# Properties predicted by machine learning for possibly hypothetical materials (not calculations)

Within ML-r2SCAN+U, YBiMo2O8 [F222] is found to have an energy distance to the next-lowest conduction band with the same spin orientation of 0.09 eV.

Within ML-r2SCAN meta-GGA, the (101) surface of TiPdP [Pnma] is found to have an isotropic surface stress f (tensile positive) of 1.45 N/m.

KSeF5 [Pbcm] was studied in ML-r2SCAN meta-GGA, where its stiffness matrix element C11 equals 27 GPa.

Ra3Ga2(HVO3)6 [R-3] was studied in ML-r2SCAN shifted to the HSE06 gap, where its n(E ⊥ c) at 589 nm equals 2.00.

Within ML-r2SCAN meta-GGA, MgSn(PO4)2 [C2/m] is found to have a stiffness matrix element C12 of 43 GPa.

Within ML-r2SCAN shifted to the HSE06 gap, Ni7Co2O10 [P1] is found to have a n∞ of 2.35.

Within ML-r2SCAN meta-GGA, MgAl4PRu2 [P4/mbm] is found to have a stiffness matrix element C12 of 101 GPa.

Within ML-r2SCAN meta-GGA, Sr3Al2P4 [C2/c] (temperature: 300 K) is found to have a Γ_4ph as a percentage of Γ_total for heat-carrying phonons of 6.7.

The point defect Va_Se^0 in VSbSe [P213] (selenium chemical potential at its upper limit) was studied in ML-r2SCAN meta-GGA, where its E_f (unrelaxed) equals 3.40 eV.

Within ML-r2SCAN meta-GGA, SrAg2 [P6/mmm] is found to have a phonon cutoff frequency of 151 1/cm.

VFe3Co9GeAu6 [P-1] was studied in ML-r2SCAN meta-GGA, where its plasmonic quality factor −ε1/ε2 at 633 nm equals 0.28.

Within ML-r2SCAN meta-GGA, WFeNi6 [P4/mmm] is found to have a lateral contraction ratio ν of 0.305.

Within ML-r2SCAN meta-GGA, Ca3AlSbIr5 [Ibam] is found to have an imaginary part of the dielectric function at 633 nm of 18.7.

Within ML-r2SCAN meta-GGA, Mg3Be2ZnS6 [I-4] is found to have an effective mass of the electron polaron of 0.50 m_e.

HfTa(PO4)3 [R3c] was studied in ML-r2SCAN shifted to the HSE06 gap, where its n(E ⊥ c) at 589 nm equals 1.70.

LuFeO3 [Pnma] was studied in ML-r2SCAN shifted to the HSE06 gap, where its c-axis refractive index at 589 nm equals 2.28.

Within ML-r2SCAN+U, CdTi2O4 [I41/amd] is found to have a density of 5.26 g/cm³.

silica(100) [P41212] on zinc sulfide (110) [F-43m] was studied in ML-r2SCAN+rVV10 with HSE06 band edges, where its conduction-band edge of SiO2 above that of ZnS equals 2.13 eV.

Within ML-r2SCAN meta-GGA, beta-MnTe2O5 is found to have a polaronic binding energy of a hole of 182 meV.

Within ML-r2SCAN+rVV10, the (11-1) surface of Ac2O2Se [C2/c] is found to have a predicted Eg(surface) of 2.62 eV.

K3TaSe4 [R3c] was studied in ML-r2SCAN+rVV10, where its predicted smallest direct gap including spin–orbit coupling (SOC) equals 2.38 eV.

Hf2WGa [P4/mmm] was studied in ML-r2SCAN meta-GGA, where its DOS at EF equals 0.503 per eV per atom.

Within ML-r2SCAN meta-GGA, CaNiCuGe2 [I-4m2] is found to have a total DOS at the Fermi energy of 0.509 per eV per atom.

Within ML-r2SCAN meta-GGA, La2PdAuMg4 [Amm2] is found to have a bare intraband plasma frequency ħω_p of 3.24 eV.